Surrogate-model predictions

1. polar orthorhombic HfO2, Na_Hf-Ti_Hf complex: ML-estimated HSE06 (remark: shallow levels aren't counted) thermodynamic -1/-3 level above the valence band 1.65 eV